The ML-estimated average volume per atom of S2MnBr6 (P-3m1) takes the value 29.4 Å³.
> what's the room-temperature ML-estimated melting point T_m of Bi3Ir2?
1150 K